Surrogate-model predictions

formula, method, remark, ideal work of separation [J/m2]
Im-3m K(110) on I4/mmm Tb2O2Te(103), ML-r²SCAN+rVV10, this method failed a lab check: work of separation, 0.59
P-6m2 TaN(10-10) on R-3m TlSbTe2(01-12), ML-r²SCAN+rVV10, this method failed a lab check: work of separation, 0.46
Ia-3 Y2O3(110) on Ia-3 Dy2O3(110), ML-r²SCAN+rVV10, -, 2.93
Pmmn Ag3Sn(100) on P21/c Ca3WO6(10-1), ML-r²SCAN+rVV10, this method failed a lab check: work of separation, 0.79
rhombohedral LiPb(11-20)/tetragonal ZnGeAs2(110) stack, ML-r²SCAN+rVV10, this method failed a lab check: work of separation, 0.89
cubic TaIr3(100)/hexagonal La(0001) stack, ML-r²SCAN+rVV10, -, 4.15
I41/amd Sn(110) on I41md NbP(001), ML-r²SCAN+rVV10, -, 2.98
Imm2 Cu2SnTe3(010) on P63/mmc Ti2AlN(10-10), ML-r²SCAN+rVV10, -, 1.32
trigonal SrZn2As2(10-11)/cubic BaSnO3(100) stack, ML-r²SCAN+rVV10, -, 1.59
P21/m Ir4Si5(001) on P4/mmm CuAu(001), ML-r²SCAN+rVV10, -, 3.74
hexagonal Nb3S4(11-20)/cubic CdF2(111) stack, ML-r²SCAN+rVV10, this method failed a lab check: work of separation, 1.05
β-W(110)/rhombohedral RbSmO2(10-14) stack, ML-r²SCAN+rVV10, this method failed a lab check: work of separation, 1.55